According to ML-r2SCAN meta-GGA, TiAg2Al2 (Cmmm) has an interband ε2 (1.5 eV) of 28.0.